Surrogate-model predictions

Compound  Theory  Remark  Work of separation [J/m²]
P63/mmc C(0001) on P3121 B2O3(01-11)  ML-predicted r²SCAN+rVV10  this method failed a lab check: work of separation  0.26
rhombohedral KErS₂ (0001)/tetragonal Ca₄As₂O (101)  ML-predicted r²SCAN+rVV10  -  0.8
R-3c Ga2O3(01-12) on Pnma Ca2Sn(001)  ML-predicted r²SCAN+rVV10  -  1.59
hexagonal Ti₂GaN (0001)/monoclinic Cu₂SiSe₃ (010)  ML-predicted r²SCAN+rVV10  this method failed a lab check: work of separation  3.41
tetragonal Mo₅Si₃ (110)/cubic InAs (110)  ML-predicted r²SCAN+rVV10  this method failed a lab check: work of separation  2.23
I4/mmm In(101) on P4/mmm FeNi(001)  ML-predicted r²SCAN+rVV10  -  2.37
tetragonal Hf₅Te₄ (110)/orthorhombic La₃TaO₇ (100)  ML-predicted r²SCAN+rVV10  this method failed a lab check: work of separation  1.25
orthorhombic PrScO₃ (100)/tetragonal Mg₂NF (101)  ML-predicted r²SCAN+rVV10  -  1.35
I4/mmm Cs2HgO2(001) on I41/amd ThCl4(001)  ML-predicted r²SCAN+rVV10  -  0.27
rhombohedral Bi₃Se₄ (0001)/trigonal PtSe₂ (0001)  ML-predicted r²SCAN+rVV10  -  0.28
cubic Yb (100)/cubic YSe (100)  ML-predicted r²SCAN+rVV10  -  0.97
hexagonal Hf (0001)/hexagonal Hf₅Ge₃ (101̄0)  ML-predicted r²SCAN+rVV10  -  3.88
orthorhombic Pd₃B (010)/cubic LaMg (111)  ML-predicted r²SCAN+rVV10  -  3.61
Pnma CaSnO3(001) on P42/mnm CoF2(100)  ML-predicted r²SCAN+rVV10  -  2.06
Pm-3m FeNi3(100) on Fm-3m SrTe(100)  ML-predicted r²SCAN+rVV10  this method failed a lab check: work of separation  1.27
tetragonal Sr₂Nb₅O₉ (001)/tetragonal ThOS (001)  ML-predicted r²SCAN+rVV10  this method failed a lab check: work of separation  1.47
Fm-3m SrF2(110) on I-42d CuAlTe2(110)  ML-predicted r²SCAN+rVV10  -  0.79
P4/mmm FePd(101) on Fm-3m NdSe(100)  ML-predicted r²SCAN+rVV10  -  2.01
Ta(110) on Sc-ended ScB2(11−21) (aluminium diboride structure)  ML-predicted r²SCAN+rVV10  this method has passed no lab check, and failed one on pairs that react  2.7
cubic TiRe (110)/orthorhombic NaMgF₃ (001)  ML-predicted r²SCAN+rVV10  this method failed a lab check: work of separation  0.95
hexagonal Sr (0001)/hexagonal SrCuAs (0001)  ML-predicted r²SCAN+rVV10  this method failed a lab check: work of separation  1.05
monoclinic Al₂O₃ (100)/trigonal HfS₂ (0001)  ML-predicted r²SCAN+rVV10  -  0.28
Fm-3m ThP(100) on Pnma IrGe(011)  ML-predicted r²SCAN+rVV10  -  1.98
tetragonal AlInP₂ (112) [zincblende (110)]/cubic Tl₂PtCl₆ (110)  ML-predicted r²SCAN+rVV10  -  0.43